Estimated by a model fitted to DFT

- cubic CdS (110)/TlBiS2 (10-14): surrogate r2SCAN+rVV10 work of separation 0.71 J/m²